Surrogate-model predictions

Task: estimate the ML-r²SCAN+rVV10 result for a film of TiAl (101) on Ti-ended Ti3SiC2 (0001) (312 MAX structure) (remark: this method has passed no lab check, and failed one on pairs that react).
Answer: work of interfacial separation per unit area 3.9 J/m^2

Q: What does ML-r²SCAN+rVV10 give for the P4/nmm InBi (001)/Im-3m Li (100) interface?
A: The interface separation energy is 1.3 J/m^2.

Q: What does ML-r²SCAN+rVV10 give for the Pm-3m TmAu (110)/Cmcm BaPdS2 (110) interface (remark: this method failed a lab check: work of separation)?
A: The interface separation energy is 1.7 J/m^2.

Task: estimate the ML-r²SCAN+rVV10 result for Pnma IrSi(011) on P-3m1 PdTe2(0001).
Answer: interface separation energy 1.3 J/m^2

Q: What does ML-r²SCAN+rVV10 give for the P2_13 PdGa (110)/C2/m Nb2Se (100) interface?
A: The interface separation energy is 2.1 J/m^2.

Q: What does ML-r²SCAN+rVV10 give for the I4/mmm WSi2 (001)/Fd-3m ZnAl2S4 (100) interface (remark: this method failed a lab check: work of separation)?
A: The interface separation energy is 1.3 J/m^2.

Task: estimate the ML-r²SCAN+rVV10 result for the Immm CsS (101)/Fm-3m KF (100) interface.
Answer: interface separation energy 0.2 J/m^2

Q: What does ML-r²SCAN+rVV10 give for Pnma FeB(210) on Pnma CoB(110)?
A: The interface separation energy is 3.7 J/m^2.